Estimates from a network trained on simulations for known or invented materials.

According to ML-PBEsol + SOC, Nb2Se in P4/nmm has a room-temperature resistivity of 122 μΩ cm.
At the ML-r²SCAN level, TiNb3 in Immm shows a room-temperature resistivity of 49 μΩ cm.
At the ML-GGA-PBEsol level, AuLa2Zn3 in Fmmm shows a room-temperature resistivity of 69 μΩ cm.
According to ML-r²SCAN, Ca3KSr9 in I4/mmm has a room-temperature resistivity of 25.9 μΩ cm.
According to ML-GGA-PBEsol, Br2In3K in P-3m1 has a room-temperature resistivity of 73 μΩ cm.
According to ML-PBEsol + SOC, FeScSn in F-43m has a room-temperature resistivity of 70 μΩ cm.
At the ML-r²SCAN level, Al6Co5Ru in Cmmm shows a room-temperature resistivity of 5.8 μΩ cm.
At the ML-r²SCAN level, CaIr2Zn3 in R32 shows a room-temperature resistivity of 43.8 μΩ cm.
According to ML-r²SCAN, Cu4Ge4Ho3 in Immm has a room-temperature resistivity of 20.3 μΩ cm.
At the ML-r²SCAN level, Ni3ScZr2 in P-3m1 shows a room-temperature resistivity of 51 μΩ cm.
At the ML-r²SCAN level, Co3Ge in Fm-3m shows a room-temperature resistivity of 10.5 μΩ cm.
According to ML-r²SCAN, Y3Ga15Co4Rh2 in Immm has a room-temperature resistivity of 43.5 μΩ cm.